Properties predicted by machine learning for materials that may not exist:

O6Pb3Zr in C2/m, (31-2) slab; ML-r2SCAN; adsorption energy of OH by r2SCAN 1.01 eV
Au5Pt3 in P4/mmm, (110) surface; ML-r2SCAN; work function 5.40 eV